Rough figures, taken from calculations and perturbed at random

Crystal, Space group, System, Theory, Remark, Result
α-SnO, -, nearest-neighbour configuration of a vacant Sn site and the In_Sn substitutional defect, approximate HSE06, -, neutral-state association energy 0.5 eV
HfZrO4, Pc, "nearest-neighbor pair of Y substituting for Zr and Ga at a Hf site, an ordered alloy", approximate HSE06, Ga_Hf–Y_Zr(-4) can rearrange into a lower defect; some electrons of Ga_Hf–Y_Zr(-4) may be the host's own; the host may rearrange around Ga_Hf–Y_Zr(-4); some electrons of Ga_Hf(-3) may be the host's own; the host may rearrange around Ga_Hf(-3), binding energy (positive if they attract) (Ga_Hf(-3) + Y_Zr(-1) → Ga_Hf–Y_Zr(-4)) -0.44 eV
zinc-blende GaAs, F-43m, nearest-neighbor pair of a missing As atom and a Te atom occupying an As site, approximate HSE06, the host may rearrange around Te_As–v_As(0); Te_As–v_As can rearrange into a lower defect; v_As can rearrange into a lower defect, binding energy (positive if they attract) (between neutral defects) 2.11 eV
cubic Y2O3, Ia-3, silicon substituting for yttrium paired with a V_Y vacancy, approximate HSE06, the host may rearrange around Si_Y–v_Y(0), binding energy (positive if they attract) (between neutral defects) 4.88 eV